Calculated results with some random noise added

compound; space group; case; method; remark; result
cubic CaF2; -; La_Ca-La_Ca pair; approximate HSE06; -; (+1/+2) defect level above the top of the valence band 7.7 eV
diamond (C); -; As_C-Al_C pair; approximate HSE06; -; (+1/+2) defect level above the top of the valence band 0.27 eV
monoclinic HfO2; -; F_i-Lu_Hf pair; approximate HSE06; "Lu_Hf–F_i(+1) can rearrange into a lower defect; the host may rearrange around Lu_Hf–F_i(+1); a lower state of Lu_Hf–F_i(+1) may be missing; Lu_Hf–F_i(0) can rearrange into a lower defect; the host may rearrange around Lu_Hf–F_i(0); Lu_Hf–F_i can rearrange into a lower defect"; (0/+1) defect level above the top of the valence band 0.43 eV
monoclinic ZrO2; #14; point defect In_Zr; approximate HSE06; -; acceptor ionization energy (-1/0) 1 eV
cubic In2O3; -; Zn_In-Mo_In pair; approximate HSE06; -; (+1/+2) defect level above the top of the valence band 1.7 eV
Si; -; C_i-As_Si pair; approximate HSE06; at or just beyond a band edge in HSE06; (+1/+2) defect level above the top of the valence band -0.26 eV
AlN; -; N_i-Y_Al pair; approximate HSE06; -; acceptor ionization energy (-1/0) 2.64 eV
GaAs; -; O_As-O_As pair; approximate HSE06; the host may rearrange around O_As–O_As(0); (0/+2) defect level above the top of the valence band 0.51 eV